Learned estimates of DFT results for possibly hypothetical materials.

BiLuO3/PbHf0.5Zr0.5O3 interface (substrate: PrScO3(001)) / an ML model of a dielectric-dependent hybrid + spin-orbit coupling (remark: this method failed a lab check) / conduction band discontinuity ΔEc (positive if higher in PbZr0.5Hf0.5O3) -0.6 eV
β-Ga1.75In0.25O3/β-Al1.25In0.25Ga0.5O3 interface (substrate: β-Al0.25Ga1.75O3(001)) / an ML model of a dielectric-dependent hybrid + spin-orbit coupling (remark: this method failed a lab check) / conduction band discontinuity ΔEc (positive if higher in β-Al1.25In0.25Ga0.5O3) 0.8 eV
β-In0.5Al1.5O3/β-Ga0.5Al1.5O3 interface (substrate: β-Ga2O3(010)) / an ML model of a dielectric-dependent hybrid + spin-orbit coupling (remark: this method failed a lab check) / conduction band discontinuity ΔEc (positive if higher in β-Al1.5Ga0.5O3) 0.7 eV
BaTiO3/KNb0.5Sb0.5O3 on BaSnO3(001) / an ML model of a dielectric-dependent hybrid + spin-orbit coupling (remark: this method failed a lab check) / conduction band discontinuity ΔEc (positive if higher in KNb0.5Sb0.5O3) 0.5 eV
LaSc0.25Al0.75O3/LaScO3 interface (substrate: SrTiO3(001)) / an ML model of a dielectric-dependent hybrid + spin-orbit coupling (remark: this method failed a lab check) / conduction band discontinuity ΔEc (positive if higher in LaScO3) 0.2 eV
SrZrO3/Ca0.5Ba0.5TiO3 interface (substrate: SrHfO3(001)) / an ML model of a dielectric-dependent hybrid + spin-orbit coupling (remark: this method failed a lab check) / conduction band discontinuity ΔEc (positive if higher in Ba0.5Ca0.5TiO3) -1.9 eV
PbTiO3/Ba0.5Pb0.5Zr0.5Ge0.5O3 interface (substrate: SrSn0.5Ti0.5O3(001)) / an ML model of a dielectric-dependent hybrid + spin-orbit coupling (remark: this method failed a lab check) / conduction band discontinuity ΔEc (positive if higher in Ba0.5Pb0.5Zr0.5Ge0.5O3) 1.5 eV
LaSc0.75Al0.25O3/PbSnO3 interface (substrate: NaTaO3(001)) / an ML model of a dielectric-dependent hybrid + spin-orbit coupling (remark: this method failed a lab check) / conduction band discontinuity ΔEc (positive if higher in PbSnO3) -2.7 eV
SrGeO3/NaSbO3 on BaSnO3(001) / an ML model of a dielectric-dependent hybrid + spin-orbit coupling (remark: this method failed a lab check) / conduction band discontinuity ΔEc (positive if higher in NaSbO3) -0.2 eV
BiAl0.25Sc0.75O3/CaSnO3 on LaAl0.75Sc0.25O3(001) / an ML model of a dielectric-dependent hybrid + spin-orbit coupling (remark: this method failed a lab check) / conduction band discontinuity ΔEc (positive if higher in CaSnO3) 0.1 eV
Bi0.5Y0.5ScO3/BiGaO3 interface (substrate: KNbO3(001)) / an ML model of a dielectric-dependent hybrid + spin-orbit coupling (remark: this method failed a lab check) / conduction band discontinuity ΔEc (positive if higher in BiGaO3) -1.1 eV
β-AlGa0.75In0.25O3/β-Ga1.5In0.5O3 interface (substrate: β-Al0.75Ga1.25O3(−201)) / an ML model of a dielectric-dependent hybrid + spin-orbit coupling (remark: this method failed a lab check) / conduction band discontinuity ΔEc (positive if higher in β-In0.5Ga1.5O3) -0.8 eV
β-Al0.5In0.25Ga1.25O3/β-Al1.5Ga0.5O3 on β-Al1.5Ga0.5O3(010) / an ML model of a dielectric-dependent hybrid + spin-orbit coupling (remark: this method failed a lab check) / conduction band discontinuity ΔEc (positive if higher in β-Al1.5Ga0.5O3) 1.4 eV
PbHfO3/BiInO3 interface (substrate: LaInO3(001)) / an ML model of a dielectric-dependent hybrid + spin-orbit coupling (remark: this method failed a lab check) / conduction band discontinuity ΔEc (positive if higher in BiInO3) -0.1 eV
Ba0.5Sr0.5Hf0.5Sn0.5O3/Ba0.5Sr0.5Zr0.25Sn0.75O3 on SrSnO3(001) / an ML model of a dielectric-dependent hybrid + spin-orbit coupling (remark: this method failed a lab check) / conduction band discontinuity ΔEc (positive if higher in Ba0.5Sr0.5Zr0.25Sn0.75O3) -1.6 eV
K0.5Ag0.5NbO3/Ba0.5Sr0.5Zr0.75Sn0.25O3 on K0.5Ag0.5NbO3(001) / an ML model of a dielectric-dependent hybrid + spin-orbit coupling (remark: this method failed a lab check) / conduction band discontinuity ΔEc (positive if higher in Ba0.5Sr0.5Zr0.75Sn0.25O3) 2.7 eV
SrZr0.25Hf0.75O3/AgSbO3 on LaGaO3(001) / an ML model of a dielectric-dependent hybrid + spin-orbit coupling (remark: this method failed a lab check) / conduction band discontinuity ΔEc (positive if higher in AgSbO3) -4.0 eV
β-Ga2O3/β-AlGaO3 on β-Al1.25In0.5Ga0.25O3(−201) / an ML model of a dielectric-dependent hybrid + spin-orbit coupling (remark: this method failed a lab check) / conduction band discontinuity ΔEc (positive if higher in β-AlGaO3) 0.8 eV
La0.5Y0.5ScO3/NaNbO3 on LSAT(001) / an ML model of a dielectric-dependent hybrid + spin-orbit coupling (remark: this method failed a lab check) / conduction band discontinuity ΔEc (positive if higher in NaNbO3) -3.1 eV
KNbO3/BaTi0.75Sn0.25O3 interface (substrate: SrZr0.5Sn0.5O3(001)) / an ML model of a dielectric-dependent hybrid + spin-orbit coupling (remark: this method failed a lab check) / conduction band discontinuity ΔEc (positive if higher in BaSn0.25Ti0.75O3) 0.4 eV
β-Ga1.75In0.25O3/β-Ga0.75Al1.25O3 interface (substrate: β-Ga2O3(−201)) / an ML model of a dielectric-dependent hybrid + spin-orbit coupling (remark: this method failed a lab check) / conduction band discontinuity ΔEc (positive if higher in β-Al1.25Ga0.75O3) 1.1 eV
β-Al1.5In0.25Ga0.25O3/β-Al1.25In0.25Ga0.5O3 interface (substrate: β-AlGaO3(−201)) / an ML model of a dielectric-dependent hybrid + spin-orbit coupling (remark: this method failed a lab check) / conduction band discontinuity ΔEc (positive if higher in β-Al1.25In0.25Ga0.5O3) -0.2 eV
AgTaO3/Pb0.5Sr0.5SnO3 interface (substrate: Sr0.5Pb0.5TiO3(001)) / an ML model of a dielectric-dependent hybrid + spin-orbit coupling (remark: this method failed a lab check) / conduction band discontinuity ΔEc (positive if higher in Sr0.5Pb0.5SnO3) 0.2 eV
NaSbO3/BaSnO3 interface (substrate: PbZr0.25Sn0.75O3(001)) / an ML model of a dielectric-dependent hybrid + spin-orbit coupling (remark: this method failed a lab check) / conduction band discontinuity ΔEc (positive if higher in BaSnO3) 0.6 eV